Surrogate-model predictions

Q: What does surrogate HSE06 hybrid DFT give for an In–Nb defect pair (InGa–NbGa) in cubic GaAs?
A: The binding energy E_b ((In_Ga-Nb_Ga)^•• from In_Ga^× + Nb_Ga^••, positive means attraction) is 0 eV.

Task: estimate the ML-HSE06 hybrid DFT result for a Ge–N defect pair (GeAl–NAs) in B3 AlAs (remark: shallow levels aren't counted).
Answer: (+1/0) donor level above the valence band 1.73 eV

Q: What does surrogate HSE06 hybrid DFT give for a Be–F defect pair (BeHf–FO) in ferroelectric orthorhombic HfO2 (remark: shallow levels aren't counted)?
A: The (-1/-3) transition level below the conduction band is 0.31 eV.

Task: estimate the surrogate HSE06 hybrid DFT result for a Nb–Si defect pair (NbSn–SiSn) in rutile SnO2 (P4_2/mnm, no. 136).
Answer: binding energy E_b (E_F at the CBM, positive means attraction) 0.23 eV

Task: estimate the estimated HSE06 hybrid DFT result for P migration by the interstitial mechanism in CdTe (F-43m) (zinc-blende, charge -1).
Answer: migration barrier 0.82 eV

Q: What does ML-predicted HSE06 hybrid DFT give for a Si–W defect pair (SiMo–WMo) in 2H-MoS2?
A: The binding energy E_b ((Si_Mo-W_Mo)^× from Si_Mo^× + W_Mo^×, positive means attraction) is -0.17 eV.

Task: estimate the ML-HSE06 hybrid DFT result for a Be–F defect pair (BeSi–FO) in sinoite (Si2N2O) (remark: shallow levels aren't counted).
Answer: (-1/-3) transition level above the valence band 6.12 eV

Task: estimate the estimated HSE06 hybrid DFT result for Mn migration by the interstitial mechanism in TiO2 (P42/mnm) (rutile, charge +3).
Answer: migration barrier 0.87 eV

Task: estimate the estimated HSE06 hybrid DFT result for a Cd–F defect pair (CdZn–FS) in zincblende ZnS (remark: shallow levels aren't counted).
Answer: (+1/-1) transition level above the valence band 2.59 eV

Q: What does surrogate r2SCAN meta-GGA give for diffusion of interstitial W in ordered crystalline InGaZnO4 (P2/m, no. 10) (+2 charge state)?
A: The migration barrier is 1.15 eV.

Q: What does estimated HSE06 hybrid DFT give for a Ru–F defect pair (Ru_Si–F_i) in c-Si?
A: The binding energy E_b ((Ru_Si-F_i)′ from Ru_Si^× + F_i′, positive means attraction) is 0.91 eV.

Task: estimate the ML-estimated HSE06 hybrid DFT result for a Ga–Fe defect pair (Ga_Ge–Fe_i) in tetragonal GeO2 (remark: shallow levels aren't counted).
Answer: (+2/+1) double donor level above the valence band 1.27 eV

Task: estimate the estimated HSE06 hybrid DFT result for Ta on Ga's site next to a vacancy of Ga in beta-Ga2O3 (C2/m).
Answer: binding energy E_b (Fermi level at the host's own trapped hole's level, positive means attraction) -0.85 eV

Q: What does ML-predicted r2SCAN meta-GGA give for diffusion of Ag-site F via Ag vacancies in fcc Ag (Fm-3m, no. 225)?
A: The migration barrier is 0.7 eV.

Q: What does ML-estimated HSE06 hybrid DFT give for diffusion of Si-site Ta via Si vacancies in 4H-SiC (P6_3mc, no. 186) (+2 charge state)?
A: The migration barrier is 5.66 eV.

Q: What does ML-predicted HSE06 hybrid DFT give for C on Zn's site next to interstitial Cl in ZnTe (F-43m) (remark: shallow levels aren't counted)?
A: The (+1/-1) transition level below the conduction band is 1.1 eV.

Q: What does ML-predicted HSE06 hybrid DFT give for a Ca–Cu defect pair (CaZn–CuZn) in B4 ZnO (remark: shallow levels aren't counted)?
A: The (+1/0) donor level above the valence band is 0.2 eV.

Task: estimate the surrogate HSE06 hybrid DFT result for S on C's site next to interstitial F in C (Fd-3m).
Answer: binding energy E_b (E_F at the CBM, positive means attraction) 0.94 eV

Q: What does surrogate HSE06 hybrid DFT give for a Ga–Cu defect pair (Ga_Mg–Cu_i) in rocksalt MgO?
A: The binding energy E_b (neutral pair from neutral constituents, positive means attraction) is 1.81 eV.

Q: What does surrogate HSE06 hybrid DFT give for Cd on Zr's site next to a vacancy of O in monoclinic ZrO2 (P21/c)?
A: The binding energy E_b (neutral pair from neutral constituents, positive means attraction) is 7.04 eV.

Task: estimate the estimated r2SCAN meta-GGA result for diffusion of interstitial Ga in zircon-type ZrSiO4 (I4_1/amd, no. 141) (+1 charge state).
Answer: migration barrier 0.27 eV

Task: estimate the ML-estimated HSE06 hybrid DFT result for an Al–Mo defect pair (AlW–MoW) in 2H-WSe2.
Answer: binding energy E_b ((Al_W-Mo_W)′′′ from Al_W′′′ + Mo_W^×, positive means attraction) -0.21 eV

Task: estimate the estimated HSE06 hybrid DFT result for a S–Li defect pair (S_O–Li_i) in cubic In2O3.
Answer: binding energy E_b ((S_O-Li_i)^••• from S_O^•• + Li_i^•, positive means attraction) -0.49 eV

Q: What does ML-predicted HSE06 hybrid DFT give for a Li–N defect pair (LiSi–NO) in α-quartz SiO2 (P3_221, no. 154)?
A: The binding energy E_b ((Li_Si-N_O)^× from Li_Si^× + N_O^×, positive means attraction) is 3.64 eV.

Task: estimate the ML-predicted HSE06 hybrid DFT result for a Li–W defect pair (LiHf–WZr) in monoclinic ordered Hf0.5Zr0.5O2 (Pc, no. 7) (chemically ordered alloy) (remark: shallow levels aren't counted).
Answer: (-2/-3) triple acceptor level above the valence band 4.15 eV

Q: What does surrogate HSE06 hybrid DFT give for an O–Te defect pair (OSb–TeSb) in zincblende GaSb?
A: The binding energy E_b (neutral pair from neutral constituents, positive means attraction) is 0.93 eV.

Task: estimate the estimated HSE06 hybrid DFT result for diffusion of N-site C via N vacancies in β-Si3N4 (P6_3/m, no. 176) (+2 charge state).
Answer: migration barrier 3.95 eV

Q: What does estimated r2SCAN meta-GGA give for diffusion of interstitial H in rhombohedral LiTaO3 (R3c, no. 161) (-1 charge state)?
A: The migration barrier is 0.76 eV.

Q: What does ML-HSE06 hybrid DFT give for a P–Ta defect pair (PZn–TaZn) in zincblende ZnSe?
A: The binding energy E_b (neutral pair from neutral constituents, positive means attraction) is 1.26 eV.

Q: What does ML-r2SCAN meta-GGA give for diffusion of interstitial Hf in fluorite-type CaF2 (Fm-3m, no. 225) (+2 charge state)?
A: The migration barrier is 2.19 eV.

Task: estimate the ML-estimated r2SCAN meta-GGA result for Pd migration by the interstitial mechanism in AlN (P63mc) (wurtzite, charge +1).
Answer: migration barrier 0.99 eV

Q: What does estimated r2SCAN meta-GGA give for diffusion of interstitial C in hexagonal La2O3 (P-3m1, no. 164) (+2 charge state)?
A: The migration barrier is 1.31 eV.